Estimates, from a fitted model

# ML-estimated Debye temperature θ_D [K]; ML-estimated bulk modulus B [gigapascals]
YNi₂Sb₂ is 271, 100
Nb₄Cu₂₃C₁₁ is 365, 160
Ta₂V₃.₂₅Si₀.₇₅ is 387, 200
LaMo₄As₁₂ is 365, 120
BaSn₃Cu₃ is 244, 62
HfPRh is 379, 210
SrInAu4 is 161, 80
SrRb₂O₂ is 242, 40
Ba₁₃As₁₀ is 179, 35
Cu₂.₉₅Ag₀.₀₅SbSe₄ is 236, 62
Fe0.7NiSn0.3 is 329, 150
CsBa₂O₃ is 219, 53
LuRbAs₂ is 190, 38
AgInZn₂Se₄ is 219, 53
Ti₁.₉₈Pt₂Sn₁.₀₂ is 274, 170
RbSm₂MgF₉ is 343, 69